Machine-learning estimates, not calculations

rock-salt MgO, interstitial Be paired with the F-on-O substitution at nearest-neighbour distance by surrogate HSE06 -> binding energy (positive if they attract) (between neutral defects) 0.68 eV
α-quartz SiO2 (space group P3221), 1NN complex of one Sb atom in place of a host Si atom with the Al-on-Si substitution by estimated HSE06 -> binding energy of the 0 complex 1.14 eV
silicon, Sb on the Si site paired with a Fe interstitial by ML-HSE06 -> energy released by the reaction Sb_Si(+1) + Fe_i(+1) → Sb_Si–Fe_i(+2) -0.4 eV
3C-SiC, As on C's site next to Ni on C's site by ML-estimated HSE06 -> binding energy (Fermi level at the valence band's top) -0.68 eV
zinc-blende ZnTe, interstitial Co with the C_Te substitutional defect as its nearest neighbour by estimated HSE06 -> binding energy (positive if they attract) (between neutral defects) 2.46 eV
monoclinic HfO2, Mg occupying one Hf site adjacent to Re substituting for Hf by ML-estimated HSE06 -> Fermi-level-dependent binding energy at mid-gap 0.85 eV
c-BN, O on N's site next to Zr on B's site by ML-HSE06 -> complex binding energy with E_F at the valence band's top -0.19 eV
zinc-blende SiGe, Ba-on-Ge substitution with a vacancy left by a missing Ge atom as its nearest neighbour, an ordered alloy by ML-estimated HSE06 -> neutral-state association energy 2.49 eV
zinc-blende GaAs (space group F-43m), Al on Ga's site next to Hf on Ga's site by surrogate HSE06 -> binding energy (positive if they attract) (Fermi level at the conduction band's bottom) -0.01 eV
orthorhombic Si2N2O, nearest-neighbour pair of P at a site normally held by Si and one Se atom in place of a host N atom by ML-predicted HSE06 -> complex binding energy, P_Si(-1) + Se_N(-1) → P_Si–Se_N(-2) 1.61 eV
cubic Y2O3, complex of a Sr_Y substitution and Ta in place of one Y atom by ML-estimated HSE06 -> neutral binding energy 4.76 eV
bixbyite In2O3, Sb occupying one In site immediately neighbouring the Ti-on-In substitution by ML-predicted HSE06 -> energy lowering upon pairing, Sb_In(+2) + Ti_In(+1) → Sb_In–Ti_In(+3) -0.56 eV
β-Si3N4, nearest-neighbor pair of substitutional Ca on the Si sublattice and Al replacing a Si atom by surrogate HSE06 -> binding energy with the Fermi level at the conduction band's bottom -1.31 eV
wurtzite AlN, single Sn atom replacing Al as a nearest neighbour of the P_N substitutional defect by ML-predicted HSE06 -> complex binding energy with E_F at mid-gap 0.29 eV
wurtzite ZnO, vacancy of O next to interstitial Co by estimated HSE06 -> complex binding energy for total charge +4 -1.53 eV
zinc-blende ZnSe, arsenic at a selenium site paired with oxygen substituting for selenium by estimated HSE06 -> binding energy (attraction positive) for As_Se(-1) + O_Se(0) → As_Se–O_Se(-1) 0.11 eV
HfZrO4 (space group Pc), As_Hf-Na_Zr complex, an ordered alloy by estimated HSE06 -> binding energy of the 0 complex 0.93 eV
β-Ga2O3, extra H atom between lattice sites and substitutional W on the Ga site side by side by surrogate HSE06 -> binding energy (positive if they attract) (Fermi level at the conduction band's bottom) 0.11 eV
hafnon, HfSiO4, Cu substituting for Si next to a Cu_Si substitution by ML-HSE06 -> binding energy (attraction positive) for Cu_Si(+1) + Cu_Si(+1) → Cu_Si–Cu_Si(+2) 0.41 eV
wurtzite GaN (space group P63mc), Be_Ga-H_i complex by ML-HSE06 -> binding energy (Fermi level at the valence band's top) 1.24 eV
cubic diamond (C), Ge on C's site next to interstitial Na by ML-HSE06 -> complex binding energy for total charge +1 -0.12 eV
rutile GeO2, Ca occupying one Ge site and the Cl interstitial on neighbouring sites by ML-HSE06 -> binding energy with the Fermi level at mid-gap 1.55 eV
Ge-I, Na at an interstitial site adjacent to P on the Ge sublattice by ML-estimated HSE06 -> binding energy at E_F = the conduction band's bottom 0.09 eV
rutile SnO2, nearest-neighbour pair of Zn on the Sn sublattice and the Zr_Sn substitutional defect by surrogate HSE06 -> defect-pair binding energy for Zn_Sn(+1) + Zr_Sn(+1) → Zn_Sn–Zr_Sn(+2) 0.32 eV